ML-DFT (r2SCAN) gives strontium cadmium iridium oxide (Sr3CdIrO6) in No. 15 a formation energy per atom of -2.20 eV per atom.
ML-DFT (r2SCAN) predicts that lanthanum yttrium silicide (LaYSi2) in No. 38 has a formation energy per atom of -0.82 eV per atom.
ML-DFT (r2SCAN) gives the Ca-Mn-Cu-In compound CaMnCuIn2 in No. 229 a formation energy per atom of -0.21 eV per atom.
ML-DFT (r2SCAN) predicts that vanadium telluride (V9Te8) in No. 83 has a formation energy per atom of -0.52 eV per atom.
ML-DFT (r2SCAN) predicts that Y3Sc9As2S4 in P-3m1 has a formation energy per atom of -1.33 eV per atom.
ML-DFT (r2SCAN) gives lithium strontium selenide (Li2SrSe2) in No. 62 a formation energy per atom of -1.75 eV per atom.
ML-DFT (r2SCAN) predicts that Zr9GeTe15 in No. 156 has a formation energy per atom of -0.97 eV per atom.
ML-hybrid DFT (HSE06) gives LiAg2VSe4 in P-42m a formation energy per atom of -0.69 eV per atom.
ML-r²SCAN+rVV10 gives Cs6LaTe5O11F7 in P-1 a formation energy per atom of -2.22 eV per atom.
ML-DFT (r2SCAN) predicts that strontium neodymium yttrium germanide (Sr2NdY3Ge8) in No. 8 has a formation energy per atom of -0.77 eV per atom.
ML-DFT (r2SCAN) gives the Ta-Mn-Ni compound Ta2Mn5Ni in No. 55 a formation energy per atom of -0.03 eV per atom.
ML-DFT (r2SCAN) gives hafnium gallium lead carbide (Hf13Ga28Pb3C32) in No. 10 a formation energy per atom of -0.31 eV per atom.